Estimates for ideal, clean interfaces

| Formula | Method | Remark | Result |
|---|---|---|---|
| SrZn2P2(0001) [P-3m1] deposited on cadmium diarsenide (100) [I4122] | estimated r2SCAN+rVV10 | - | separation work 0.65 J/m2 |
| aluminum(001) in contact with C-terminated Ti3AlC(001) (antiperovskite type) | estimated r2SCAN+rVV10 | this method has passed no lab check, and failed one on pairs that react | ideal work of separation (W_sep) 2.5 J/m2 |
| niobium arsenide (001) [I41md] deposited on LiTa3O8(110) [C2/c] | estimated r2SCAN+rVV10 | this method failed a lab check: work of separation | separation work 1.66 J/m2 |
| Pm-3m VRh3(100) on Fm-3m YSe(100) | estimated r2SCAN+rVV10 | - | separation work 2.41 J/m2 |
| P-3m1 Sm2O2Se(01-11) on Pnma LaScO3(100) | estimated r2SCAN+rVV10 | - | separation work 1.2 J/m2 |
| HfRu(110) [Pm-3m] deposited on cobalt monosilicide (110) [P213] | estimated r2SCAN+rVV10 | - | separation work 4.21 J/m2 |
| C2/c Ta6S(001) on I-42d CuPN2(110) | estimated r2SCAN+rVV10 | this method failed a lab check: work of separation | separation work 4.32 J/m2 |
| Cmcm InVO4(010) on P3121 Te(10-10) | estimated r2SCAN+rVV10 | - | separation work 0.47 J/m2 |